glassy Zr0.73Nb0.27Ox
functional: ML-r2SCAN+rVV10
remark: a learned potential made the glass
Young modulus: 124 GPa

glassy Te0.61Pb0.26Ti0.13Ox
functional: ML-r2SCAN+rVV10
remark: a learned potential made the glass
Young modulus: 39.2 GPa

melt-quenched amorphous Co–W–B (53 at.% Co, 7 at.% W and 40 at.% B)
functional: ML-r2SCAN
remark: a learned potential made the glass; the modulus is about 15% above a fully relaxed glass's
Young modulus: 232 GPa

melt-quenched amorphous Fe–Zr–B (68 at.% Fe, 11 at.% Zr and 21 at.% B)
functional: ML-r2SCAN
remark: a learned potential made the glass; the modulus is about 15% above a fully relaxed glass's
Young modulus: 157 GPa

amorphous Si60Al40 oxynitride with 56% N
functional: ML-r2SCAN+rVV10
remark: a learned potential made the glass
Young modulus: 189 GPa

amorphous Sb31As5S56Se8
functional: ML-r2SCAN+rVV10
remark: a learned potential made the glass
Young modulus: 19.3 GPa

glassy Sn0.55Mg0.26Zn0.11In0.08Ox
functional: ML-r2SCAN+rVV10
remark: a learned potential made the glass
Young modulus: 125 GPa

glassy Ge–As–Te (26 at.% Ge, 12 at.% As and 62 at.% Te)
functional: ML-r2SCAN+rVV10
remark: a learned potential made the glass
Young modulus: 21.1 GPa

glassy aluminum bismuth oxide (Bi/(Al+Bi) = 0.19)
functional: ML-r2SCAN+rVV10
remark: a learned potential made the glass
Young modulus: 122 GPa

glassy Si0.49Ga0.39Sn0.12Ox
functional: ML-r2SCAN+rVV10
remark: a learned potential made the glass
Young modulus: 75 GPa

amorphous In27Zn26Ni24Si23 oxide
functional: ML-r2SCAN+rVV10
remark: a learned potential made the glass
Young modulus: 92 GPa

glassy Al0.4Nb0.34Ti0.26Ox
functional: ML-r2SCAN+rVV10
remark: a learned potential made the glass
Young modulus: 112 GPa